* Ag(110)/single-layer h-BN contact: ML-r2SCAN+rVV10 with HSE06 band edges (remark: this method failed a lab check) Schottky barrier height for electrons 2.31 eV
* Ta(110)/single-layer ZrSe₂ contact: ML-r2SCAN+rVV10 with HSE06 band edges (remark: this method failed a lab check) Schottky barrier height for electrons 0.41 eV
* Rh(111)/single-layer WSSe (Se side down) contact: ML-r2SCAN+rVV10 with HSE06 band edges (remark: this method failed a lab check) Schottky barrier height for electrons 1.14 eV
* Ti(112̄0)/single-layer MoTe₂ contact: ML-r2SCAN+rVV10 with HSE06 band edges (remark: this method failed a lab check) Schottky barrier height for electrons 0.82 eV
* Hf(0001)/single-layer MoSe₂ contact: ML-r2SCAN+rVV10 with HSE06 band edges (remark: this method failed a lab check) Schottky barrier height for electrons 0.76 eV
* PtTe₂/single-layer GaSe contact: ML-r2SCAN+rVV10 with HSE06 band edges (remark: this method failed a lab check) Schottky barrier height for electrons 0.98 eV
* monolayer SnSe on Nb2CS2: ML-r2SCAN+rVV10 with HSE06 band edges (remark: this method failed a lab check) Schottky barrier height for electrons 1.57 eV
* Tl(0001)/single-layer MoS₂ contact: ML-r2SCAN+rVV10 with HSE06 band edges (remark: this method failed a lab check) Schottky barrier height for electrons 0.22 eV
* Sc(0001)/single-layer MoSe₂ contact: ML-r2SCAN+rVV10 with HSE06 band edges (remark: this method failed a lab check) Schottky barrier height for electrons 0.71 eV
* Bi(011̄2)/single-layer PdS₂ contact: ML-r2SCAN+rVV10 with HSE06 band edges (remark: this method failed a lab check) Schottky barrier height for electrons 0.46 eV
* monolayer α-In2Se3 (octahedral In down) on TiN(110): ML-r2SCAN+rVV10 with HSE06 band edges (remark: this method failed a lab check) Schottky barrier height for electrons -0.15 eV
* monolayer WSi2N4 on ZrSiS: ML-r2SCAN+rVV10 with HSE06 band edges (remark: this method failed a lab check) Schottky barrier height for electrons 1.91 eV
* monolayer MoSi2N4 on RhTe2: ML-r2SCAN+rVV10 with HSE06 band edges (remark: this method failed a lab check) Schottky barrier height for electrons 1.43 eV
* TiN(100)/single-layer SnS₂ contact: ML-r2SCAN+rVV10 with HSE06 band edges (remark: this method failed a lab check) Schottky barrier height for electrons 0.13 eV
* Cd(101̄0)/single-layer h-BN contact: ML-r2SCAN+rVV10 with HSE06 band edges (remark: this method failed a lab check) Schottky barrier height for electrons 2.71 eV
* monolayer PbI2 on NiSi2(110): ML-r2SCAN+rVV10 with HSE06 band edges (remark: this method failed a lab check) Schottky barrier height for electrons 0.31 eV